Estimated by a model fitted to DFT

With ML-estimated HSE06, we obtain for a nearest-neighbor pair of a V_O vacancy and an As atom occupying a Hf site in monoclinic HfO2 (remark: shallow levels aren't counted) a 0/-1 ionization level above the VBM of 3.84 eV.
Calculations on He migration by the interstitial mechanism in AlAs (F-43m) (zinc-blende, charge 0) with surrogate r2SCAN yield a hopping barrier for long-range diffusion of 0.93 eV.
Calculations on one Ga atom in place of a host La atom with the O monovacancy as its nearest neighbour in hexagonal La2O3 with ML-predicted HSE06 yield a binding energy for Ga_La(0) + v_O(+2) → Ga_La–v_O(+2) of 0.61 eV.
With surrogate HSE06, we obtain for the B_Si-Bi_C complex in 4H-SiC a binding energy for E_F pinned at the conduction band's bottom of 1.01 eV.
Calculations on Zr occupying one Ga site and a single O atom replacing N on neighbouring sites in wurtzite GaN (P63mc) with ML-estimated HSE06 yield an equilibrium binding energy at the conduction band's bottom of -0.15 eV.
Calculations on C in place of one Zr atom paired with substitutional Nb on the Zr sublattice in monoclinic ZrO2 (P21/c) with surrogate HSE06 (remark: shallow levels aren't counted) yield a +4/+3 ionization level above the VBM of 0.23 eV.
Calculations on the Na_Al substitutional defect paired with C occupying one Al site at nearest-neighbour distance in sapphire (Al2O3) with ML-estimated HSE06 (remark: shallow levels aren't counted) yield a ε(+3/+2) referenced to the valence band edge of 0.16 eV.
With surrogate HSE06, we obtain for B substituting for Si next to Na substituting for Ge in zinc-blende SiGe (an ordered alloy) (remark: shallow levels aren't counted) a location of ε(-1/-2) above the valence band edge of 0.72 eV.
Calculations on Ca occupying one Zr site as a nearest neighbour of a single N atom replacing O in ZrSiO4 (I41/amd) with estimated HSE06 (remark: shallow levels aren't counted) yield a position of the -1/-2 level above the VBM of 2.49 eV.
Calculations on the Ga_Hf substitutional defect immediately neighbouring Ge substituting for Zr in HfZrO4 (Pc) (an ordered alloy) with ML-HSE06 yield a binding energy of the pair in charge state -1 of 0.3 eV.
With ML-HSE06, we obtain for the Cu_i-F_i pair in diamond cubic Si (remark: shallow levels aren't counted) a thermodynamic +2/0 level above the valence band of 0.27 eV.
Calculations on Ca on Ga's site next to Si on Sb's site in zinc-blende GaSb with estimated HSE06 yield a binding energy with the Fermi level at mid-gap of -0.18 eV.
Calculations on the +3 state of interstitial Lu in Si2N2O (orthorhombic) with ML-r2SCAN yield a hopping barrier for long-range diffusion of 1.38 eV.
With ML-HSE06, we obtain for an interstitial Mn atom paired with a single S atom replacing Se at nearest-neighbour distance in zinc-blende ZnSe (F-43m) (remark: shallow levels aren't counted) a thermodynamic charge transition level (+2/+1) from the valence band of 0.59 eV.
Calculations on the nearest-neighbour configuration of the Nb_Si substitutional defect and the K_i defect in α-quartz SiO2 with ML-estimated HSE06 yield a binding energy for Nb_Si(+1) + K_i(+1) → Nb_Si–K_i(+2) of -0.74 eV.
Calculations on Si occupying one Zn site paired with an interstitial Be atom at nearest-neighbour distance in wurtzite ZnO (P63mc) with ML-estimated HSE06 yield a complex binding energy for total charge +4 of -1.74 eV.
With ML-estimated HSE06, we obtain for a nearest-neighbor pair of an O atom at an interstitial site and a vacancy on the Ga site in β-Ga2O3 (remark: shallow levels aren't counted) a transition level above valence band (0/-1) of 1.78 eV.
Calculations on mobile interstitial Zr [0] in zinc-blende GaP with ML-estimated HSE06 yield a diffusion barrier of 1.62 eV.
With estimated HSE06, we obtain for the Sr-on-Zn substitution paired with the V_O defect at nearest-neighbour distance in InGaZnO4 (P2/m) (an ordered alloy) (remark: shallow levels aren't counted) a ε(+2/0) − E_V of 2.57 eV.
With ML-HSE06, we obtain for the C_W-Ca_W complex in 2H-WS2 (remark: shallow levels aren't counted) an energy of the 0/-1 transition above the valence band top of 0.39 eV.
Calculations on interstitial Mo atoms in charge state 0 in BAs (zinc-blende) with ML-r2SCAN yield a diffusion barrier of 2.71 eV.
With ML-HSE06, we obtain for substitutional Zr on the Sc site directly beside the Li-on-Sc substitution in cubic Sc2O3 (remark: shallow levels aren't counted) a location of ε(+1/-1) above the valence band edge of 0.91 eV.
Calculations on Si occupying one Zn site paired with Ge occupying one Zn site at nearest-neighbour distance in cubic ZnTe with ML-estimated HSE06 yield a binding energy (positive if they attract) (between neutral defects) of 0.29 eV.
With ML-estimated HSE06, we obtain for Mg substituting for Al next to As occupying one N site in wurtzite AlN (P63mc) (remark: shallow levels aren't counted) a ε(+1/0) − E_V of 1.38 eV.